| Formula | Space group | Method | Remark | Predicted energy band gap [eV] |
|---|---|---|---|---|
| trigonal Sr3Ni2Pd2Si4 | P-3m1 | ML-r²SCAN | - | 0.00 |
| orthorhombic ZrRu3Ga2 | Aea2 | ML-r²SCAN | - | 0.00 |
| orthorhombic SrHf13RuSe13 | Cmcm | ML-r2SCAN+rVV10 | - | 0.00 |
| monoclinic Ho4Ga2AlAs2 | C2/m | ML-r²SCAN | 4f levels left out | 0.00 |
| trigonal Be3As9Ir6W | P-3m1 | ML-r²SCAN | - | 0.00 |
| cubic Ca3Pt4Cd8 | Fm-3m | ML-r²SCAN | - | 0.00 |
| orthorhombic AcScSe3 | Cmcm | ML-r2SCAN+rVV10 | - | 0.66 |
| K3YSc2S6 | P2/c | ML-r²SCAN | - | 2.27 |